Surrogate-model predictions

1. P6/mmm NbAu2(10-10) on Pnma BaCu2S2(001): ML-predicted r²SCAN+rVV10 (remark: this method failed a lab check: work of separation) interfacial work of separation 3.53 J m⁻²
2. tetragonal HfH2(101)/rhombohedral RbLuSe2(0001) stack: ML-predicted r²SCAN+rVV10 (remark: this method failed a lab check: work of separation) interfacial work of separation 0.24 J m⁻²
3. R-3m NaTmS2(10-14) on I-42d ZnSiAs2(110): ML-predicted r²SCAN+rVV10 interfacial work of separation 0.67 J m⁻²
4. trigonal BiPO4(10-10)/cubic ScPtSb(110) stack: ML-predicted r²SCAN+rVV10 interfacial work of separation 1.59 J m⁻²
5. Im-3m Ta(111) on P63/mmc Tc(10-10): ML-predicted r²SCAN+rVV10 interfacial work of separation 5.2 J m⁻²
6. cubic ZnSe(100)/cubic KZnF3(110) stack: ML-predicted r²SCAN+rVV10 interfacial work of separation 0.49 J m⁻²
7. cubic Cu(110)/orthorhombic HfTe5(021) stack: ML-predicted r²SCAN+rVV10 interfacial work of separation 1.33 J m⁻²
8. hexagonal Ho(10-10)/monoclinic HfZrO4(001) [ferroelectric hafnia (100)] stack: ML-predicted r²SCAN+rVV10 (remark: this method failed a lab check: work of separation) interfacial work of separation 2.45 J m⁻²
9. P4/mmm FeNi(101) on P-4m2 CdZnTe2(100) [zincblende (110)]: ML-predicted r²SCAN+rVV10 (remark: this method failed a lab check: work of separation) interfacial work of separation 1.47 J m⁻²
10. tetragonal Nb3Si(100)/cubic Cs2SnCl6(100) stack: ML-predicted r²SCAN+rVV10 (remark: this method failed a lab check: work of separation) interfacial work of separation 0.91 J m⁻²
11. cubic HoHg(110)/cubic AlSb(110) stack: ML-predicted r²SCAN+rVV10 (remark: this method failed a lab check: work of separation) interfacial work of separation 1.63 J m⁻²
12. orthorhombic Ga(100)/rhombohedral Ni3C(01-12) stack: ML-predicted r²SCAN+rVV10 interfacial work of separation 3.46 J m⁻²
13. W(100) (Im-3m)/cubic InP(110) stack: ML-predicted r²SCAN+rVV10 (remark: this method failed a lab check: work of separation) interfacial work of separation 3.09 J m⁻²
14. Ga(010) on V-ended V3Si(001) (A15 structure): ML-predicted r²SCAN+rVV10 (remark: this method has passed no lab check, and failed one on pairs that react) interfacial work of separation 3.54 J m⁻²
15. GaPO4(01−12)/Be(0001) interface: ML-predicted r²SCAN+rVV10 (remark: this method failed a lab check: a work of adhesion's change between two substrates) interfacial work of separation 1.24 J m⁻²
16. cubic Ir2P(110)/orthorhombic Sr3Sn2O7(100) stack: ML-predicted r²SCAN+rVV10 (remark: this method failed a lab check: work of separation) interfacial work of separation 0.88 J m⁻²